# ML estimates for real and hypothetical materials

VNi3Ag8Te6S10 (P1)
functional: ML-HSE06 with spin-orbit coupling
estimated VBM–CBM gap: 0.17 eV

HfGa2ZnS6 (C2/m)
functional: ML-DD-RSH-CAM with spin-orbit coupling
estimated VBM–CBM gap: 2.67 eV